Calculated results with some random noise added

monoclinic HfO<sub>2</sub>, magnesium substitutional on hafnium next to a carbon substitutional on oxygen (Mg<sub>Hf</sub>–C<sub>O</sub>) by approximate hybrid DFT (HSE06) (remark: the host may rearrange around C_O–Mg_Hf(+4); C_O–Mg_Hf(+4) may not be converged) => transition level below conduction band (+4/+2) 3.09 eV